Estimates for ideal, clean interfaces

When YZn(100) (Pm3̄m) deposited on K₂S(110) (Fm3̄m) is calculated with ML-predicted r2SCAN+rVV10 (remark: this method failed a lab check: work of separation), the separation work is 0.86 J/m².
We ran ML-predicted r2SCAN+rVV10 on Hf₃Al₃C₅(0001) (P6₃/mmc) deposited on PtTe₂(0001) (P3̄m1) and found that its separation work is 1.53 J/m².
We ran ML-predicted r2SCAN+rVV10 on P6/mmm LaCu2(10-11) on C2/m TaAs2(10-1) and found that its separation work is 2.13 J/m².
When Nb₃Al₂C(110) (P4₁32) deposited on NbSe₃(001) (P2₁/m) is calculated with ML-predicted r2SCAN+rVV10, the separation work is 2.18 J/m².
When P4/nmm HfSiS(001) on Fm-3m TaN(100) is calculated with ML-predicted r2SCAN+rVV10, the separation work is 1.24 J/m².
We ran ML-predicted r2SCAN+rVV10 on ZrPtGe(001) (Pnma) deposited on NbSi₂(101̄1) (P6₂22) and found that its separation work is 3.3 J/m².
We ran ML-predicted r2SCAN+rVV10 on SrTl(110) (Pm3̄m) deposited on SrCO₃(001) (Pnma) (remark: this method failed a lab check: work of separation) and found that its separation work is 0.9 J/m².
We ran ML-predicted r2SCAN+rVV10 on Ir₂P(100) (Fm3̄m) deposited on KMgH₃(100) (Pm3̄m) (remark: this method failed a lab check: work of separation) and found that its separation work is 1.3 J/m².
We ran ML-predicted r2SCAN+rVV10 on Au(111) (Fm3̄m) deposited on LaZn(111) (Pm3̄m) and found that its separation work is 2.71 J/m².
When SrSn(010) (Cmcm) deposited on MgGeP₂(101) (I4̄2d) is calculated with ML-predicted r2SCAN+rVV10 (remark: this method failed a lab check: work of separation), the separation work is 1.22 J/m².
We ran ML-predicted r2SCAN+rVV10 on CuAlO₂(011̄2) (R3̄m) deposited on CaSnO₃(010) (Pnma) and found that its separation work is 1.52 J/m².
We ran ML-predicted r2SCAN+rVV10 on La(111) on top of OsO₂(110) (rutile structure) (remark: this method has passed no lab check, and failed one on pairs that react) and found that its ideal work of separation (W_sep) is 4.44 J/m².
When Fd-3m NdMg2(110) on Fddd TiSi2(010) is calculated with ML-predicted r2SCAN+rVV10, the separation work is 2.39 J/m².
We ran ML-predicted r2SCAN+rVV10 on Ag(111) (Fm3̄m) deposited on Ti₅Te₄(110) (I4/m) and found that its separation work is 1.02 J/m².
We ran ML-predicted r2SCAN+rVV10 on Si(110) (Fd3̄m) deposited on LaN(100) (Fm3̄m) and found that its separation work is 1.58 J/m².
We ran ML-predicted r2SCAN+rVV10 on Ce(111) on top of Ta₂C(0001) (anti-CdI2 structure) (remark: this method has passed no lab check, and failed one on pairs that react) and found that its ideal work of separation (W_sep) is 3.61 J/m².
When Be(0001) (P6₃/mmc) deposited on TiB₂(101̄1) (P6/mmm) is calculated with ML-predicted r2SCAN+rVV10, the separation work is 3.45 J/m².
When Ti₂GaC(0001) (P6₃/mmc) deposited on Nb₂AlC(0001) (P6₃/mmc) is calculated with ML-predicted r2SCAN+rVV10, the separation work is 5.28 J/m².
We ran ML-predicted r2SCAN+rVV10 on Nb₃Au(100) (Pm3̄n) deposited on In(101) (I4/mmm) and found that its separation work is 2.75 J/m².
We ran ML-predicted r2SCAN+rVV10 on TiSi₂(001) (Cmcm) deposited on Rh(110) (Fm3̄m) and found that its separation work is 4.9 J/m².
When Pm-3m Ti3AlN(111) on Fm-3m Al(110) is calculated with ML-predicted r2SCAN+rVV10, the separation work is 2.94 J/m².
We ran ML-predicted r2SCAN+rVV10 on PtSi(100) (Pnma) deposited on Pd(110) (Fm3̄m) and found that its separation work is 4.4 J/m².
When V₃Si(111) (Pm3̄n) deposited on Pd₅B₂(100) (C2/c) is calculated with ML-predicted r2SCAN+rVV10, the separation work is 4.03 J/m².
We ran ML-predicted r2SCAN+rVV10 on SmRh(110) (Pm3̄m) deposited on Rb₂Se(110) (Fm3̄m) (remark: this method failed a lab check: work of separation) and found that its separation work is 0.78 J/m².